Neural-network predictions.

AgIn2PSe2 in I-4m2, No. 119 | ML-r2SCAN+rVV10 | bulk elastic modulus 59 GPa
Ti2V2WIn3 in P4/mmm | ML-DFT (r2SCAN) | bulk elastic modulus 115 GPa
Y6AgGa in I4/mmm | ML-DFT (r2SCAN) | bulk elastic modulus 51.1 GPa
NbV3Pd12 in P4/mmm, No. 123 | ML-DFT (r2SCAN) | bulk elastic modulus 188 GPa
La2Mn2CuNi7Ge6 in P-4m2, No. 115 | ML-DFT-PBEsol | bulk elastic modulus 138 GPa
Cr2OW in P21/m | ML-DFT (r2SCAN) | bulk elastic modulus 164 GPa
LiHf15Zr3Al2Rh19 in P-6m2, No. 187 | ML-DFT (r2SCAN) | bulk elastic modulus 175 GPa
MgCuSi in Fddd | ML-r2SCAN+rVV10 | bulk elastic modulus 95 GPa